According to ML-r2SCAN+rVV10, triclinic SnCs2I3Cl [P1] has an effective mass of electrons of 0.35 m0.
At the ML model of a dielectric-dependent hybrid+SOC level, the PbTiO3/LaGaO3 heterojunction, coherently strained to (001)-oriented PrScO3 (remark: this method failed a lab check) shows a valence band offset of PbTiO3 with respect to LaGaO3 of 1.13 eV.
According to an ML model of a dielectric-dependent hybrid+SOC, the KNbO3/PbTiO3 heterojunction, coherently strained to (001)-oriented LaAlO3 (remark: this method failed a lab check) has a conduction band offset of PbTiO3 with respect to KNbO3 of 0.63 eV.
At the ML-r2SCAN+rVV10 with HSE06 band edges level, F on Se's site in PtSe2 [R-3m] (in the growth that favours it most) (remark: further charges may be stable) shows a ΔH_f (E_F = E_VBM + E_g/2) of 1.24 eV.
At the ML-r2SCAN+U level, monoclinic Ga3CrO6 [Cm] shows a rigidity modulus of 80 GPa.
At the ML-HSE06+SOC level, Ge/Si0.71875Ge0.28125 on Si0.5Ge0.5(001) (remark: this method failed a lab check) shows a valence band offset of Ge with respect to Si0.71875Ge0.28125 of 0.66 eV.
At the ML-RPBE level, a monoclinic NbTaScCeO8(100) slab [C2/m] shows a ΔE_OOH* (RPBE) of 3.03 eV.
According to ML-DFT-r2SCAN, trigonal Pb2Y5B8 [P-3m1] has a mean linear CTE at 300 K of 9.4 ppm/K.
At the ML-DFT-HSE06 level, orthorhombic Mo6In2ThSe10 [Amm2] shows a predicted bandgap of 1.11 eV.
According to ML-r2SCAN+rVV10, TiAl(101) in contact with baddeleyite-structured HfO2(001) (remark: this method failed a lab check) has a work of separation of 1.97 J m-2.
According to ML-r2SCAN+U, tetragonal MnZnTeO4 [P4122] has a hole effective mass of 7.8 m0.
According to ML-r2SCAN+rVV10, P63/mmc Cr2AlC(0001) on Pnma SrH2(001) (remark: this method failed a lab check) has a work of separation of 1.84 J m-2.
At the ML-DFT-r2SCAN level, tetragonal InKSO [I4/mcm] (remark: without LO-TO splitting) shows a highest-frequency Γ mode without LO–TO splitting of 584 cm-1.
According to ML-DFT-r2SCAN, triclinic Cu2Co3Be6Ti4O12 [P-1] has a predicted bandgap of 0.00 eV.
According to ML-r2SCAN+U, triclinic Pd4Ba7Ge6O21 [P-1] has a rigidity modulus of 27.3 GPa.
At the ML-r2SCAN+rVV10 level, a-In–Zn–Ga–O (21.9 at.% In, 19.3 at.% Zn, 2.6 at.% Ga and 56.1 at.% O) (remark: a learned potential made the glass) shows a ΔE_f of -1.69 eV atom⁻¹.